{"compound": "Li2CdSiSe4", "space_group": "I-4", "system": "(110) surface", "method": "ML-r²SCAN", "surface energy [J/m²]": 0.48}
{"compound": "Zr3Sc16Al5Ni12", "space_group": "P4/mmm, tetragonal", "method": "ML-r²SCAN", "shear modulus [GPa]": 50}